the interface between Au$_2$Ga and aluminum nitride (000$\bar{1}$) was studied in ML-r²SCAN with HSE06 band edges (remark: this method failed a lab check), where its electron barrier equals 2.95 eV. the interface between gadolinium disilicide and gallium nitride (0001) was studied in ML-r²SCAN with HSE06 band edges (remark: this method failed a lab check; 4f levels left out), where its electron barrier equals 0.54 eV. Within ML-r²SCAN, AlSbGeO$_6$ (No. 102) is found to have an electronic permittivity by r2SCAN of 3.80. the orthorhombic V$_6$Si$_5$(010)/cubic TbHg(100) interface, fit 4 was studied in ML-r²SCAN+rVV10 (remark: this method failed a lab check), where its work of separation equals 3.12 J/m².